Learned estimates of DFT results for materials that may not exist (not calculations)

Task: estimate the ML-r²SCAN+U result for Ge$_2$Ru$_9$O$_{27}$ [Cm, no. 8].
Answer: states at the Fermi level 0.180 per eV per atom